According to ML-r²SCAN+rVV10, rhombohedral Ba13Se9S3 (space group R3) has a predicted electronic band gap of 0.00 eV.
According to ML-r²SCAN+rVV10, cubic LiCl(100) grown on cubic CdSe(110), coincidence cell 2 (remark: this method failed a lab check) has an ideal work of separation of 0.18 J/m^2.